Rough figures, taken from calculations and perturbed at random

compound & space group & case & functional & remark & result \\
\hline
diamond cubic Si & - & defect pair of a substitutional Au atom and a substitutional Bi atom & approximate DFT-HSE06 & - & binding energy E_b (positive if bound) for neutral pair from neutral constituents 1.4 eV \\
β-Ga₂O₃ & No. 12 & defect pair of Be at the Ga position and a Ga self-interstitial & approximate DFT-HSE06 & Be_Ga–Ga_i(+2) has rearranged away from the named sites & binding energy E_b (positive if bound) for (Be_{Ga}–Gaᵢ)²⁺ from Be_{Ga}⁻ + Gaᵢ³⁺ 2.85 eV \\
α-GaN & - & defect pair of In at the Ga position and a N self-interstitial & approximate DFT-HSE06 & - & binding energy E_b (positive if bound) for (In_{Ga}–Nᵢ)⁰ from In_{Ga}⁰ + Nᵢ⁰ -0.36 eV \\
GaSb & No. 216 & C hopping between interstitial positions, zinc-blende, net charge 0 & approximate DFT-r2SCAN & - & migration barrier for 3D percolation 0.56 eV \\
InGaZnO₄ & No. 10 & defect pair of Sn at the Ga position and Sn at the In position, an ordered alloy & approximate DFT-HSE06 & - & binding energy E_b (positive if bound) for (Sn_{Ga}–Sn_{In})²⁺ from Sn_{Ga}⁺ + Sn_{In}⁺ -0.09 eV \\
bixbyite Y₂O₃ & - & defect pair of N at the O position and an O vacancy & approximate DFT-HSE06 & - & double donor level (+/2+) below E_c 4.14 eV \\
2H-WS2 & P63/mmc & C on S's site next to O on S's site & approximate DFT-HSE06 & - & binding energy E_b (positive if bound) for n-type limit, E_F = E_c -0.07 eV \\
ZrO2 & P21/c & Ge migration by the interstitial mechanism, monoclinic, charge 0 & approximate DFT-HSE06 & - & migration barrier in the (1 0 0) plane 2.53 eV \\
HfSiO₄ & No. 141 & Ru hopping between interstitial positions, zircon-type, singly positive, unpaired electrons: 1 & approximate DFT-r2SCAN & If the spin changes on the way, to 3 unpaired electrons, the barrier in r2SCAN could be as low as 1.05 eV; If the spin changes on the way, to 3 unpaired electrons, the barrier in HSE06 could be as low as 1.08 eV & migration barrier along [0 0 1] 1.53 eV \\
w-AlN & - & defect pair of B at the Al position and Y at the Al position & approximate DFT-HSE06 & - & donor level (0/+) above E_v 0.91 eV \\
4H-SiC & No. 186 & H interstitial & approximate DFT-HSE06 & - & transition level (-/+) above E_v 1.62 eV \\
cubic In₂O₃ & - & defect pair of Ga at the In position and an O vacancy & approximate DFT-HSE06 & - & binding energy E_b (positive if bound) for neutral pair from neutral constituents -0.3 eV \\
WSe2 & P63/mmc & S migration by the interstitial mechanism, bulk 2H, charge 0 & approximate DFT-r2SCAN & - & migration barrier in the (0 0 1) plane 0.26 eV \\
polar orthorhombic HfO₂ & No. 29 & defect pair of Sc at the Hf position and an O vacancy & approximate DFT-HSE06 & - & acceptor level (-/0) above E_v 4.49 eV \\
TiSi2 & Fddd & B migration by the interstitial mechanism, C54 & approximate DFT-r2SCAN & - & migration barrier along [1 1 0] 1.3 eV \\
ZrSiO₄ & No. 141 & Al hopping between interstitial positions, zircon-type, triply positive & approximate DFT-HSE06 & - & migration barrier along [0 0 1] 0.32 eV \\
BN & F-43m & O on N's site next to O on N's site & approximate DFT-HSE06 & - & binding energy E_b (positive if bound) for (O_{N}–O_{N})²⁺ from O_{N}⁺ + O_{N}⁺ -0.78 eV \\
C & No. 227 & defect pair of a substitutional O atom and a C self-interstitial & approximate DFT-HSE06 & - & binding energy E_b (positive if bound) for neutral pair from neutral constituents 9.51 eV \\
low quartz (SiO₂) & - & defect pair of S at the O position and S at the O position & approximate DFT-HSE06 & at or just beyond a band edge in HSE06 & acceptor level (-/0) above E_v 8.43 eV \\
diamond-cubic Ge & Fd-3m & P on Ge's site next to Sb on Ge's site & approximate DFT-HSE06 & - & binding energy E_b (positive if bound) for n-type limit, E_F = E_c 0.35 eV \\
zincblende GaAs & - & defect pair of Mg at the Ga position and a Ga vacancy & approximate DFT-HSE06 & Mg_Ga–v_Ga can rearrange into a lower defect & triple acceptor level (3-/2-) above E_v 0.65 eV \\
wurtzite ZnO & No. 186 & defect pair of Ag at the Zn position and N at the O position & approximate DFT-HSE06 & - & binding energy E_b (positive if bound) for neutral pair from neutral constituents 0.74 eV \\
alpha-Al₂O₃ & - & defect pair of C at the Al position and C at the O position & approximate DFT-HSE06 & a level of C_Al–C_O may be missing & binding energy E_b (positive if bound) for neutral pair from neutral constituents 5.49 eV \\
Si₃N₄ & No. 176 & H hopping between interstitial positions, β-phase, singly positive & approximate DFT-HSE06 & - & migration barrier along [0 0 1] 1.51 eV \\
B1 MgO & - & defect pair of Na at the Mg position and Sc at the Mg position & approximate DFT-HSE06 & - & binding energy E_b (positive if bound) for p-type limit, E_F = E_v 0.22 eV \\
zincblende SiGe & - & defect pair of a Si vacancy and an O interstitial, an ordered alloy & approximate DFT-HSE06 & v_Si–O_i(-2) can rearrange into a lower defect & binding energy E_b (positive if bound) for (V_{Si}–Oᵢ)²⁻ from V_{Si}²⁻ + Oᵢ⁰ 0.94 eV \\
rutile GeO₂ & No. 136 & defect pair of As at the Ge position and As at the Ge position & approximate DFT-HSE06 & - & binding energy E_b (positive if bound) for neutral pair from neutral constituents 0.98 eV \\
YOF & No. 166 & migration of the La_{Y}–V_{Y} pair, rhombohedral, triply negative & approximate DFT-r2SCAN & - & migration barrier in the (0 0 1) plane 3.54 eV \\
HfZrO₄ & No. 7 & defect pair of Al at the Hf position and Si at the Hf position, an ordered alloy & approximate DFT-HSE06 & some electrons of Al_Hf–Si_Hf(-3) may be the host's own; some electrons of Si_Hf(-2) may be the host's own & binding energy E_b (positive if bound) for (Al_{Hf}–Si_{Hf})³⁻ from Al_{Hf}⁻ + Si_{Hf}²⁻ 0.97 eV \\
zinc-blende GaP & F-43m & Zn on Ga's site next to a vacancy of P & approximate DFT-HSE06 & - & acceptor level (-/0) above E_v 1.87 eV \\
hexagonal La₂O₃ & - & defect pair of Sr at the La position and a La vacancy & approximate DFT-HSE06 & the host may rearrange around Sr_La–v_La(0); the host may rearrange around v_La(0) & binding energy E_b (positive if bound) for neutral pair from neutral constituents 1.71 eV \\
zincblende InP & - & defect pair of O at the P position and a P vacancy & approximate DFT-HSE06 & the host may rearrange around O_P–v_P(+2); the host may rearrange around O_P–v_P(0) & transition level (0/2+) above E_v 0.41 eV \\